ML-r2SCAN meta-GGA predicts that CuRh5 [P-3m1, trigonal] has an atomization energy per atom of 5.15 eV per atom.

ML-r2SCAN meta-GGA predicts that Zn2Ca6O [P21/c, monoclinic] has an atomization energy per atom of 2.76 eV per atom.

ML-r2SCAN meta-GGA gives Zr42In3Co2Ni20 [P2] an atomization energy per atom of 5.48 eV per atom.

ML-r2SCAN meta-GGA gives Ti3SnO8 [Immm, orthorhombic] an atomization energy per atom of 6.28 eV per atom.

ML-r2SCAN meta-GGA predicts that AlBe5Ca2B14 [Cm, monoclinic] has an atomization energy per atom of 5.31 eV per atom.

ML-r2SCAN meta-GGA gives La7Sc7GePtSe22 [P-4m2] an atomization energy per atom of 5.15 eV per atom.

ML-r²SCAN+rVV10 gives WSn7Hg8Ag16Se8S24 [Cm, monoclinic] an atomization energy per atom of 3.13 eV per atom.

ML-r2SCAN meta-GGA gives PtFeY [Pnma, orthorhombic] an atomization energy per atom of 5.61 eV per atom.